Predictions of a model fitted to DFT for materials that may not exist (not calculations):

[ML-r2SCAN on a learned potential's paths] Ca3Ru2O7 (space group Ccce), O migration by the interstitial mechanism, path: the easiest: migration energy = 1.17 eV